formula & symmetry & system & theory & remark & result \\
\hline
MnRh₃ & Pm3̄m, No. 221 & (221) slab & ML-r²SCAN & - & surface energy 2.3 J/m2 \\
FeScTaO₅ & P1̄, No. 2 & - & ML-r²SCAN+U+rVV10 & - & bulk modulus 151 GPa \\
Mg₂SrTa₂O₈ & C2/c, No. 15 & - & ML-r²SCAN+U and HSE06 & - & electronic permittivity 3.3 \\
Sr0.5Pb0.5ZrO3/PbHf0.5Sn0.5O3 on Ba0.5Pb0.5TiO3(001) & - & - & an ML model of a dielectric-dependent hybrid with spin–orbit coupling & this method failed a lab check & electron barrier from the first layer into the second -1.2 eV \\
CaMg8Ni4 & P-1 & - & ML-r²SCAN & - & resistivity at 300 K 16 μΩ cm \\
HfSn(BO3)2 & R-3 & Hf and Sn on each other's sites, charge: 0 & ML-r²SCAN & - & energy to exchange two nearby atoms 3.1 eV \\
MgGaB6 & Cmce & interstitial B & ML-r²SCAN & further charges may be stable & transition level above valence band (+1/0) 1.2 eV \\
Ba₅SbMo₄O₉F₂₁ & P1, No. 1 & - & ML-r²SCAN & - & formation energy -3.1 eV/atom \\
In0.1875Al0.3125Ga0.5As/Si on Si(001) & - & - & ML-HSE06 with spin–orbit coupling & this method failed a lab check & electron barrier from the first layer into the second -0.4 eV \\
CrGe₂Mo₂PW₃ & Cm, No. 8 & - & ML-r²SCAN & - & predicted band gap 0.0 eV \\
Fr₂MgH₄ & I4/mmm, No. 139 & - & ML-GW (G₀W₀@r²SCAN) & - & predicted band gap 4.8 eV \\
SrF₂(110)/K₂SO₄(001) heterointerface & - & - & ML-r²SCAN+rVV10 with HSE06 band edges & - & valence offset (film less substrate) -1.9 eV \\
KTl₃U₂S₆ & C2/m, No. 12 & uranium diffusion via vacancies, ion charge: 2, path: the easiest & ML-HSE06 on a learned potential's paths & - & migration barrier 1.8 eV \\
P2O3 & P21 & - & ML-r²SCAN & - & mean linear thermal expansion at 300 K 16 ppm/K \\
AlTeO₅ & Pmm2, No. 25 & - & ML-r²SCAN+rVV10 & - & predicted band gap 0.7 eV \\
Li₄Sr₇YNi₄N₈ & P4̄, No. 81 & (201) slab & ML-r²SCAN & - & surface energy 0.8 J/m2 \\
BiGa₁₅Te₈S₃₂ & P6₃cm, No. 185 & - & ML-HSEsol & - & predicted band gap 1.9 eV \\
Mo3Si on GaN(0001) & - & - & ML-r²SCAN & - & interface energy 1.9 J/m² \\
AuZr₅N₆ & C2/m, No. 12 & - & ML-r²SCAN & - & plasma frequency 3.6 eV \\
Ir₂GaB₂ & I4/mmm, No. 139 & (301) slab & ML-r²SCAN & - & work function 4.9 eV \\
a-Mg₀.₄₅Si₀.₄₄La₀.₁₁O₁.₃₂₃N₀.₁₁₅ & - & - & an ML model of a learned potential & - & density 3.3 g/cm³ \\
BaInGa & P6̄m2, No. 187 & - & ML-r²SCAN & - & formation energy -0.6 eV/atom \\
DySbO₃ & Pnma, No. 62 & - & ML-HSE06 & 4f levels left out & predicted band gap 3.4 eV \\
Al₅SiO₂N₅ & P6₃mc, No. 186 & (112̄0) slab, from the bulk band edges & ML-r²SCAN & - & ionization potential 5.7 eV \\
boron arsenide & R3m, No. 160 & (0001) slab & ML-RPBE & - & adsorption energy of H by RPBE -0.5 eV \\
CeOCl₂ & P6₃/mmc, No. 194 & (0001) slab & ML-r²SCAN+rVV10 & - & ionization potential 8.3 eV \\
BaAg2CuP2O8 & P-1 & neutral P vacancy, P-rich & ML-r²SCAN & - & formation energy 11.4 eV \\
BaNiBiF & P4/nmm & - & ML-r²SCAN & - & shear modulus 22 GPa \\
K15Sr4Np2U3O26 & P-62m & - & ML-HSE06 & - & predicted band gap 2.9 eV \\
GaN(0001̄)/RhGe interface & - & - & ML-r²SCAN with HSE06 band edges & this method failed a lab check & electron barrier 1.1 eV \\
P3121 GaAsO4(0001) on P42/mnm MnO2(100) & - & - & ML-r²SCAN+rVV10 with HSE06 band edges & - & valence offset (film less substrate) -0.7 eV \\
Mg3ZnRuPtO9 & P-3m1 & - & ML-r²SCAN & - & shear modulus 60 GPa \\